| compound | space group | method | optical absorption coefficient for vertical transitions at a wavelength of 589 nm [per μm] |
|---|---|---|---|
| iodide sodalite (Al3Na4Si3O12I) | - | ML-r²SCAN shifted to the HSE06 gap | 0.0 |
| Ge2BrCl3 | C2/m | ML-r²SCAN+rVV10 shifted to the HSE06 gap | 0.0 |
| BaK2SiSe4 | I-42m | ML-r²SCAN shifted to the HSE06 gap | 0.0 |
| Cs9Li6Ce3Mn2Br28 | P-1 | ML-r²SCAN+U shifted to the HSE06 gap | 0.0 |